{"formula": "BaCu2Si2Ni4", "sg": "#174", "xc": "ML-r²SCAN", "ωp [eV]": 3.63}
{"formula": "stannite silver zinc tin sulfide (001) with a half-Heusler HoAuSn(110) overlayer", "xc": "ML-r2SCAN+rVV10", "remark": "this method failed a lab check", "ideal work of separation (W_sep) [J/m²]": 1.41}
{"formula": "molybdenum telluride (MoTe2)", "sg": "#187", "case": "nitrogen substitutional on tellurium", "xc": "ML-r2SCAN+rVV10 with HSE06 band edges", "remark": "further charges may be stable", "transition level ε(-/0) measured from the VBM [eV]": 0.57}
{"formula": "calcium tin oxide (CaSnO2)", "sg": "#14", "case": "(001)-oriented surface, from the bulk band edges", "xc": "ML-HSE06", "ionisation energy [eV]": 4.97}
{"formula": "bilayer CaCl2O4", "xc": "ML-r2SCAN+rVV10", "remark": "this method failed a lab check", "work of adhesion (Wad) [J/m²]": 0.309}
{"formula": "Ba5HgS6", "sg": "C2/m", "xc": "ML-r2SCAN+rVV10", "estimated band gap [eV]": 2.01}
{"formula": "intermetallic HfZr9Ti2Ru4", "sg": "#42", "xc": "ML-r2SCAN, quasi-harmonic to first order", "mean linear thermal expansion coefficient at 300 K from r2SCAN [10⁻⁶/K]": 7.4}
{"formula": "CeSnGe2F12", "sg": "#2", "xc": "ML-r²SCAN", "estimated band gap [eV]": 1.21}